Estimates for ideal, clean interfaces

ML-r2SCAN+rVV10 run on P42/mnm CoGa3(111) on Fm-3m SrCl2(111) (remark: this method failed a lab check: work of separation) finished: work of separation = 0.39 J/m²
ML-r2SCAN+rVV10 run on hexagonal La₁₀Si₈O₃ (101̄0)/cubic Sc₃InN (100) junction finished: work of separation = 2.37 J/m²
ML-r2SCAN+rVV10 run on Pnma SrH2(100) on P4/nmm WO3(001) finished: work of separation = 1.1 J/m²
ML-r2SCAN+rVV10 run on Heusler Co₂MnSn (111)/wurtz-stannite Cu₂CdSiS₄ (010) junction (remark: this method failed a lab check: work of separation) finished: work of separation = 1.94 J/m²
ML-r2SCAN+rVV10 run on orthorhombic Zr₃AlN (001)/antifluorite diiridium phosphide (111) junction finished: work of separation = 4.15 J/m²
ML-r2SCAN+rVV10 run on R-3m BaGeF6(10-10) on P63mc CdSe(11-20) finished: work of separation = 0.33 J/m²
ML-r2SCAN+rVV10 run on hexagonal tungsten carbide (101̄1)/cubic iridium (111) junction finished: work of separation = 5.13 J/m²
ML-r2SCAN+rVV10 run on cubic iridium (100)/fluorite-type PtIn₂ (111) junction finished: work of separation = 3.09 J/m²
ML-r2SCAN+rVV10 run on α2-Ti₃Al (0001)/cubic calcium sulfide (100) junction (remark: this method failed a lab check: work of separation) finished: work of separation = 1.13 J/m²
ML-r2SCAN+rVV10 run on cubic LaRu₂ (100)/hcp lutetium (101̄0) junction finished: work of separation = 3.53 J/m²
ML-r2SCAN+rVV10 run on orthorhombic BaPd (010)/pyrite-type palladium diarsenide (110) junction finished: work of separation = 1.56 J/m²
ML-r2SCAN+rVV10 run on Fm-3m InTe(100) on P63/mmc Ho(10-11) finished: work of separation = 2.11 J/m²